# Output of a DFT surrogate for real and hypothetical materials

ML-HSE06 run on tetragonal FSiMoSe₆ [#102] finished: electronic permittivity = 7.24
ML-r2SCAN+rVV10 run on InAs3Pd8S3 [P21/m] finished: formation energy = -0.41 eV per atom
ML-r²SCAN run on tetragonal HfTiN [#109] finished: shear modulus = 100 GPa
ML-r²SCAN run on Mg3Fe on amorphous ZrO2 (remark: a learned potential made the glass; this method failed a lab check) finished: effective work function = 3.50 eV
ML-r²SCAN run on monoclinic Er₃Sb₅O₁₂ [#13], (101) slab (remark: 4f levels left out) finished: ionization potential = 5.57 eV
ML-r²SCAN run on tetragonal BaScHgS₃ [#84] (remark: without LO-TO splitting) finished: highest zone-center phonon frequency = 351 cm⁻¹
ML-r²SCAN run on Se2NiSi3 [P-62m], Ni and Si on each other's sites, charge: 0 finished: energy to exchange two nearby atoms = 1.81 eV
ML-r²SCAN run on trigonal Hf₂AuZn₆ [#164] finished: estimated band gap = 0.00 eV